{"formula": "cubic C2TiIn", "sg": "Fm-3m, No. 225", "xc": "ML-PBEsol", "electrical resistivity at 300 K [μΩ·cm]": 20.9}
{"formula": "orthorhombic ErNiSn", "sg": "Pnma, No. 62", "xc": "ML-r²SCAN", "electrical resistivity at 300 K [μΩ·cm]": 32.8}
{"formula": "cubic LuIn3", "sg": "Pm-3m, No. 221", "xc": "ML-r²SCAN", "electrical resistivity at 300 K [μΩ·cm]": 12.3}
{"formula": "Al4GaS2", "sg": "Cmcm", "xc": "ML-r²SCAN", "electrical resistivity at 300 K [μΩ·cm]": 41.8}